Q: What does ML-r²SCAN give for YTi2Mn2Sn2Ir10 (P63/mmc)?
A: The shear modulus is 99 GPa.